Rough figures, taken from calculations and perturbed at random

According to approximate HSE06, the Ga_Zr-Ge_Zr pair in monoclinic ZrO2 has a reaction energy gain for Ga_Zr(0) + Ge_Zr(0) → Ga_Zr–Ge_Zr(0) of 0.27 eV. According to approximate r2SCAN, migration of interstitial Mo in SnO2 (space group P42/mnm) (rutile, charge +3, unpaired electrons: 3) (remark: At the lowest form or the saddle a carrier is only weakly bound, and spreads over much of the supercell; If the spin changes on the way, to 1 unpaired electrons, the barrier in r2SCAN could be as low as 1.38 eV; If the spin changes on the way, to 1 unpaired electrons, the barrier in HSE06 could be as low as 1.51 eV) has a rate-limiting migration barrier (along [1 0 0]) of 1.71 eV. According to approximate HSE06, one Fe atom in place of a host Ga atom as a nearest neighbour of substitutional Zn on the Ga site in wurtzite GaN has a Fermi-level-dependent binding energy at the conduction band's bottom of -0.41 eV. According to approximate HSE06, Cl_i in the -1 charge state in WSe2 (space group P63/mmc) (bulk 2H) (remark: r2SCAN's barrier changed by -0.29 eV from the smaller supercell to the larger, so it may not be converged in the cell's size) has a rate-limiting migration barrier (within the (0 0 1) plane) of 1.59 eV. According to approximate HSE06, N on O's site next to a vacancy of O in rutile GeO2 (remark: N_O–v_O(+4) may not be converged) has a +4/+2 ionization level above the VBM of 0.1 eV. According to approximate HSE06, a single Na interstitial paired with the Sn_Si substitutional defect at nearest-neighbour distance in alpha-quartz SiO2 (space group P3221) (remark: the host may rearrange around Sn_Si–Na_i(-1)) has a thermodynamic charge transition level (0/-1) from the valence band of 4.82 eV. At the approximate r2SCAN level, interstitially diffusing Al carrying total charge +3 in β-Si3N4 shows a migration barrier (along [0 0 1]) of 0.2 eV. According to approximate HSE06, In at a site normally held by Hf with the Ta-on-Hf substitution as its nearest neighbour in monoclinic HfO2 (space group P21/c) has a binding energy of the neutral pair of 4.57 eV. At the approximate HSE06 level, N on B's site next to Si on B's site in bulk hexagonal BN (remark: the host may rearrange around N_B–Si_B(-1)) shows a defect-pair binding energy for N_B(0) + Si_B(-1) → N_B–Si_B(-1) of 1.29 eV. According to approximate HSE06, N on the O sublattice with a single N atom replacing O as its nearest neighbour in bixbyite Y2O3 (remark: N_O–N_O(+4) may not be converged; the host may rearrange around N_O–N_O(+4)) has a charge transition level (+4/+3) below the conduction band minimum of 4.94 eV. At the approximate HSE06 level, the 1NN complex of P on the C sublattice with a single O interstitial in 4H-SiC shows an equilibrium binding energy at the conduction band's bottom of 1.19 eV. According to approximate HSE06, Y on Al's site next to interstitial H in α-Al2O3 has an equilibrium binding energy at mid-gap of 0.46 eV. At the approximate HSE06 level, the Sn_Zn-H_i pair in zincite (ZnO) (remark: Sn_Zn–H_i(+3) is lower with its parts further apart) shows a transition level above valence band (+3/+1) of 1.84 eV. At the approximate HSE06 level, interstitial S atoms with charge -2 in AlAs (space group F-43m) (zinc-blende) shows a migration barrier (in all three dimensions) of 1.49 eV. According to approximate HSE06, substitutional Se on the Si site adjacent to the Sb-on-Si substitution in diamond cubic Si (space group Fd-3m) has a E_B (neutral) of 0.83 eV. At the approximate r2SCAN level, Be_Ga with a neighbouring V_Ga in the -4 charge state in Ga2O3 (β-phase) (remark: The guest and the vacancy have formal charges of one sign, so they may repel, and be kept together only by the definition) shows a long-range migration barrier (along [0 0 1]) of 1.59 eV.